Machine-learning estimates, not calculations

ML-predicted r2SCAN+rVV10 gives NaF(100) with a ZnGeO$_{3}$(0001) overlayer a work of separation of 0.64 J/m². ML-predicted r2SCAN+rVV10 predicts that ZnSnAs$_{2}$(110) with an AgBr(100) overlayer has a work of separation of 0.75 J/m². ML-predicted r2SCAN+rVV10 predicts that ZnO(11-20) with a SrWO$_{4}$(001) overlayer has a work of separation of 1.32 J/m². ML-predicted r2SCAN+rVV10 gives R-3m MoB2(10-14) on Cmcm NiB(110) a work of separation of 4.1 J/m². ML-predicted r2SCAN+rVV10 predicts that Ti$_{5}$Al$_{2}$C$_{3}$(0001) with a Zr$_{2}$Si(101) overlayer has a work of separation of 3.45 J/m². ML-predicted r2SCAN+rVV10 gives TiSb$_{2}$(101) with a Ru(0001) overlayer a work of separation of 3.3 J/m². ML-predicted r2SCAN+rVV10 gives hexagonal NbN(10-10) with a Ni(100) overlayer a work of separation of 3.2 J/m². ML-predicted r2SCAN+rVV10 predicts that W$_{5}$Si$_{3}$(100) with a Pd$_{2}$B(010) overlayer has a work of separation of 3.43 J/m². ML-predicted r2SCAN+rVV10 predicts that Sr$_{3}$BiN(100) with a BiGaO$_{3}$(001) overlayer has a work of separation of 1.39 J/m². ML-predicted r2SCAN+rVV10 gives PbTe(100) with a Cr(100) overlayer (remark: this method failed a lab check: work of separation) a work of separation of 1.55 J/m². ML-predicted r2SCAN+rVV10 predicts that LaNbO$_{4}$(110) with an AuZn(100) overlayer (remark: this method failed a lab check: work of separation) has a work of separation of 1.02 J/m². ML-predicted r2SCAN+rVV10 predicts that BaNiF$_{6}$(10-10) with a Pd(111) overlayer (remark: this method failed a lab check: work of separation) has a work of separation of 0.88 J/m². ML-predicted r2SCAN+rVV10 gives P4mm BaTiO3(100) on Pnma YCrO3(001) a work of separation of 1.57 J/m². ML-predicted r2SCAN+rVV10 gives Na$_{3}$OCl(100) with a BaS(100) overlayer a work of separation of 1.21 J/m². ML-predicted r2SCAN+rVV10 gives RhSi(111) with a SiTe$_{2}$(0001) overlayer a work of separation of 2.07 J/m². ML-predicted r2SCAN+rVV10 predicts that the Nb(110)/Pd$_{2}$Si(10−11) (Fe2P structure) interface (remark: this method has passed no lab check, and failed one on pairs that react) has a work of separation of 3.46 J/m².